Machine-learning estimates, not calculations

P-3m1 Sc2C(0001) on P63/mmc V2GaC(10-10) | ML-predicted r²SCAN+rVV10 | work of separation: 2.2 J/m²